Surrogate-model predictions

Formula, Symmetry, System, Theory, Remark, (1+/1−) level's depth below the conduction band minimum [eV]
monoclinic HfO2, "P21/c, No. 14", Be–Cu defect pair (Be(i)–Cu(i)), ML-HSE06, shallow levels aren't counted, 0.86